{"formula": "monoclinic Bi4Ge5O14(BO3)F", "sg": "Pm, no. 6", "xc": "ML-hybrid DFT (HSE06)", "predicted band gap Eg [eV]": 4.63}